Estimates, from a fitted model

# ML-estimated a-axis length [nm]; ML-estimated highest phonon frequency [cm⁻¹]; ML-estimated melting temperature [K]
Co12Er2P7 [P6_3/m] is 0.91, 449, 1625
Fe2Si10Pd [P4/nmm] is 0.66, 460, 1219
AlFeF6 [R-3] is 0.522, 670, 1045
Mn2.2058Ir0.4842Fe0.62Ge [P63/mmc] is 0.506, 289, 1443
La3InCoSe7 [P63] is 1.07, 250, 1493
Br5Cs5Hg2I4 [I4/mcm] is 0.87, 175, 670
Al3C3Ir2O12 [Ia-3d] is 0.86, 1539, 1270
Ca3F20NaSn3 [P6_3/m] is 0.93, 646, 1041
I6NaRb2Sc [Fm-3m] is 1.19, 207, 864
Ni2O14Sb3Tb3 [R-3m] is 0.68, 774, 1953
Gd0.94Ho0.06 [Im-3m] is 0.522, 124, 1485
Li2TiGe3O9 [P63/m] is 0.70, 922, 1311
Pb0.43Sn0.57S [Fm-3m] is 0.540, 108, 1152
As2BLiMg [I4/mmm] is 0.463, 827, 1211
ErNa3O7Si2 [P6_3/mcm] is 0.93, 1010, 1585
Cd0.4Ca0.6O [Fm-3m] is 0.440, 455, 2074